Output of a DFT surrogate for real and hypothetical materials.

Calculations on Cu₅Si₃ in P3̄, trigonal with ML-r2SCAN yield a mean interband ε2 from 800 to 2500 nm of 56.4.
With ML-r2SCAN, we obtain for Ca₃RhN₃ in Cmcm, orthorhombic a mean interband ε2 from 800 to 2500 nm of 4.3.
With ML-r2SCAN, we obtain for Ba₃Ca₃CrRh₂ in P3̄m1, trigonal a mean interband ε2 from 800 to 2500 nm of 25.8.
With ML-r²SCAN+rVV10, we obtain for Ba₂V₄Zn₇Cu₆ in Cm, monoclinic a mean interband ε2 from 800 to 2500 nm of 38.6.